Machine-learning estimates, not calculations

Pna21 ZnGeN2(100) on Fm-3m Na2O(111) | estimated r2SCAN+rVV10 | interfacial work of separation 1.09 J/m2
Re(10-10)/TaN(10-11) (P-6m2) junction | estimated r2SCAN+rVV10 | interfacial work of separation 5.07 J/m2
NbBO₄(100)/ZnGeAs₂(101) junction | estimated r2SCAN+rVV10 | interfacial work of separation 0.77 J/m2
Zr₃Te(110)/MgO₂H₂(0001) junction | estimated r2SCAN+rVV10 (remark: this method failed a lab check: work of separation) | interfacial work of separation 1.08 J/m2
Zr₂InN(0001)/TiSe(10-10) junction | estimated r2SCAN+rVV10 | interfacial work of separation 2.51 J/m2
Cd(10-10)/NbRu(101) junction | estimated r2SCAN+rVV10 | interfacial work of separation 2.73 J/m2
FeSi(110)/BiOI(001) junction | estimated r2SCAN+rVV10 | interfacial work of separation 0.32 J/m2
ZrW₂(100)/LaNi₂(110) junction | estimated r2SCAN+rVV10 | interfacial work of separation 3.83 J/m2
Pnma Co2Si(001) on P6/mmm MgB2(10-11) | estimated r2SCAN+rVV10 | interfacial work of separation 3.45 J/m2
ZrC(100)/LiRhO₂(10-14) junction | estimated r2SCAN+rVV10 (remark: this method failed a lab check: work of separation) | interfacial work of separation 1.98 J/m2
Co₂MnSi(111)/cubic C(111) junction | estimated r2SCAN+rVV10 (remark: this method failed a lab check: work of separation) | interfacial work of separation 4.86 J/m2
Ni₃P(110)/ThTe(110) junction | estimated r2SCAN+rVV10 | interfacial work of separation 2.42 J/m2